{"compound": "MgEr₂Se₄ spinel", "system": "point defect Cr_Mg, in the growth that favours it most", "method": "ML-r2SCAN+rVV10 with HSE06 band edges", "remark": "further charges may be stable", "defect formation energy E^f for a mid-gap Fermi level [eV]": 0.88}
{"compound": "Pt₁₃Ag₅Ca₂ (1 1 0)", "space_group": "P4̄3m, #215", "method": "ML-DFT (r2SCAN)", "surface energy γ [J/m²]": 1.49}
{"compound": "hexagonal La(0001) grown on Ba₃P₂O₈(0001)", "method": "ML-r2SCAN+rVV10", "remark": "this method failed a lab check", "ideal work of separation (W_sep) [J/m²]": 0.53}
{"compound": "Sb(0001) on MoSi-ended Mo3Si(001) (A15 structure)", "method": "ML-r2SCAN+rVV10", "remark": "this method failed a lab check", "separation work [J/m²]": 1.75}
{"compound": "β-Al₀.₂₅In₀.₅Ga₁.₂₅O₃/β-Ga₂O₃ heterostructure grown on β-Al₀.₇₅Ga₁.₂₅O₃(001)", "method": "an ML model of a dielectric-dependent hybrid + SOC", "remark": "this method failed a lab check", "conduction band offset Ec(second layer) − Ec(first layer) [eV]": 0.28}
{"compound": "VScO₃", "space_group": "R3̄, #148", "method": "ML-r2SCAN+U", "predicted electronic band gap [eV]": 1.30}
{"compound": "B-ended Ta₂B(001) covered by Ni(111)", "method": "ML-r2SCAN+rVV10", "remark": "this method failed a lab check", "separation work [J/m²]": 4.91}
{"compound": "FeRhPt2", "space_group": "Cmmm", "system": "(111) surface", "method": "ML-DFT (r2SCAN)", "surface energy γ [J/m²]": 2.08}